Surrogate-model predictions

At the ML-estimated r²SCAN+rVV10 level, a NdZn(100) [Pm3̄m]/Cu₂ZnGeTe₄(001) [I4̄] stack (remark: this method failed a lab check: work of separation) shows an ideal work of separation of 2.6 J/m².
According to ML-estimated r²SCAN+rVV10, the Hf(0001)/Mg-terminated KMgF₃(001) (cubic perovskite structure) interface (remark: this method failed a lab check: a work of adhesion's change between two substrates) has an ideal work of separation of 0.9 J/m².
At the ML-estimated r²SCAN+rVV10 level, a NiAs(101̄1) [P6₃/mmc]/AgCl(110) [Fm3̄m] stack (remark: this method failed a lab check: work of separation) shows an ideal work of separation of 1.2 J/m².
According to ML-estimated r²SCAN+rVV10, an ErMg(110) [Pm3̄m]/Y₂MoO₆(010) [C2/c] stack (remark: this method failed a lab check: work of separation) has an ideal work of separation of 2.8 J/m².
At the ML-estimated r²SCAN+rVV10 level, I4/mmm TiAl3(101) on P2/c GdTaO4(010) (remark: this method failed a lab check: work of separation) shows an ideal work of separation of 1.6 J/m².
According to ML-estimated r²SCAN+rVV10, an Ir(111) [Fm3̄m]/WSe₂(0001) [P6₃/mmc] stack (remark: this method failed a lab check: work of separation) has an ideal work of separation of 1 J/m².
At the ML-estimated r²SCAN+rVV10 level, a NiSi(001) [Pnma]/ZnSiN₂(010) [Pna2₁] stack (remark: this method failed a lab check: work of separation) shows an ideal work of separation of 2.7 J/m².
At the ML-estimated r²SCAN+rVV10 level, Pm-3m YAg(111) on Pm-3m TiRu(100) shows an ideal work of separation of 3.5 J/m².
According to ML-estimated r²SCAN+rVV10, a Co₂MnGa(111) [Fm3̄m]/Ni₃B(001) [Pnma] stack has an ideal work of separation of 4.9 J/m².
At the ML-estimated r²SCAN+rVV10 level, a NbC(100) [Fm3̄m]/Yb(110) [Fm3̄m] stack shows an ideal work of separation of 1.6 J/m².
According to ML-estimated r²SCAN+rVV10, a RuAl(111) [Pm3̄m]/PtCoO₂(0001) [R3̄m] stack has an ideal work of separation of 5.7 J/m².
According to ML-estimated r²SCAN+rVV10, Fm-3m LaS(100) on F-43m NbFeSb(100) (remark: this method failed a lab check: work of separation) has an ideal work of separation of 2.2 J/m².
At the ML-estimated r²SCAN+rVV10 level, CoAl(110) on TiAl-ended Ti3AlC(111) (antiperovskite structure) (remark: this method has passed no lab check, and failed one on pairs that react) shows an ideal work of separation of 4.2 J/m².
According to ML-estimated r²SCAN+rVV10, a Te(101̄0) [P3₁21]/CaMg₂Bi₂(101̄1) [P3̄m1] stack has an ideal work of separation of 0.4 J/m².
According to ML-estimated r²SCAN+rVV10, a NbN(101̄0) [P6̄m2]/FeAl₆(100) [Cmcm] stack has an ideal work of separation of 2.3 J/m².
According to ML-estimated r²SCAN+rVV10, Fd-3m YPt2(111) on C2 Ni5Ge3(100) has an ideal work of separation of 3.5 J/m².
According to ML-estimated r²SCAN+rVV10, a TaSe₃(001) [P2₁/m]/ScPt₃(110) [Pm3̄m] stack has an ideal work of separation of 2.1 J/m².
At the ML-estimated r²SCAN+rVV10 level, a MoP₂(021) [Cmc2₁]/NbSb₂(101̄) [C2/m] stack shows an ideal work of separation of 1.4 J/m².
According to ML-estimated r²SCAN+rVV10, a NiCl₂(0001) [R3̄m]/MgO(100) [Fm3̄m] stack has an ideal work of separation of 0.4 J/m².
At the ML-estimated r²SCAN+rVV10 level, a NbAu₂(112̄0) [P6/mmm]/Rh(111) [Fm3̄m] stack shows an ideal work of separation of 4.4 J/m².
At the ML-estimated r²SCAN+rVV10 level, a SrNbO₃(100) [Pnma]/TaB₂(0001) [P6/mmm] stack shows an ideal work of separation of 2.9 J/m².
According to ML-estimated r²SCAN+rVV10, a Nb₂B₃(010) [Cmcm]/Cr₂AlC(0001) [P6₃/mmc] stack has an ideal work of separation of 4.7 J/m².
At the ML-estimated r²SCAN+rVV10 level, an Au(110) [Fm3̄m]/Mo₂B(001) [I4/mcm] stack shows an ideal work of separation of 3.6 J/m².
According to ML-estimated r²SCAN+rVV10, a Ti₃AlN(111) [Pm3̄m]/Bi₄Se₃(0001) [R3̄m] stack has an ideal work of separation of 2.4 J/m².
At the ML-estimated r²SCAN+rVV10 level, Os(0001) on PbWO4(001) (scheelite structure) (remark: this method failed a lab check: a work of adhesion's change between two substrates) shows an ideal work of separation of 1.1 J/m².
According to ML-estimated r²SCAN+rVV10, a BaNbO₃(111) [Pm3̄m]/RuAl(100) [Pm3̄m] stack has an ideal work of separation of 3.9 J/m².
At the ML-estimated r²SCAN+rVV10 level, an Al(100) [Fm3̄m]/TlBiS₂(101̄4) [R3̄m] stack (remark: this method failed a lab check: work of separation) shows an ideal work of separation of 0.9 J/m².
At the ML-estimated r²SCAN+rVV10 level, Cmcm HfTe5(010) on P6/mmm TiB2(0001) shows an ideal work of separation of 2.4 J/m².
At the ML-estimated r²SCAN+rVV10 level, a NbN(100) [Fm3̄m]/ZnRh₂O₄(100) [Fd3̄m] stack (remark: this method failed a lab check: work of separation) shows an ideal work of separation of 3.1 J/m².
According to ML-estimated r²SCAN+rVV10, a Mo(110) [Im3̄m]/Zr₃Te(110) [I4̄] stack has an ideal work of separation of 4.2 J/m².
At the ML-estimated r²SCAN+rVV10 level, C2/m Ga2O3(100) on P4/nmm AcOCl(001) shows an ideal work of separation of 0.6 J/m².
At the ML-estimated r²SCAN+rVV10 level, an AlF₃(101̄4) [R3̄c]/ZnSe(110) [F4̄3m] stack shows an ideal work of separation of 0.6 J/m².